# Learned estimates of DFT results for real and hypothetical materials

When triclinic NbITe4Cl4 (No. 2) is calculated with ML-r2SCAN+rVV10, the hole mass is 1.64 m_e.
We ran ML-r²SCAN on Al2Ga2CO4 (P-1) (at 300 K) and found that its isotopically pure lattice thermal conductivity is 28.6 W/(m K).
We ran an ML model of a dielectric-dependent hybrid + SOC on the Y0.5La0.5ScO3/strontium stannate heterojunction, pseudomorphic on LaScO3(001) (remark: this method failed a lab check) and found that its hole barrier from the first layer into the second is 0.65 eV.
When rhombohedral RbBiSe2O6 (No. 148) is calculated with ML-r²SCAN, the hole mass is 3.07 m_e.
When a N(O) center in monoclinic InClO4 (No. 12) is calculated with ML-r2SCAN with HSE06 band edges (remark: further charges may be stable), the transition level above valence band (+1/0) is 1.24 eV.
We ran ML-r²SCAN on the (10-1) surface plane of monoclinic Sc5NSe4 (No. 12) and found that its surface energy is 0.56 J/m2.
When rhombohedral PtNi6Ca3B2 (No. 166) is calculated with ML-r²SCAN, the bulk modulus is 127 GPa.
When cubic Tl2SiF6 (No. 225) is calculated with ML-r2SCAN+rVV10, the energy of formation is -2.88 eV/atom.